# Estimates from a network trained on simulations for possibly hypothetical materials

When Zr2Rh on 3C-SiC(001) is calculated with ML-r2SCAN with HSE06 band edges (remark: this method failed a lab check), the electron barrier is 0.42 eV.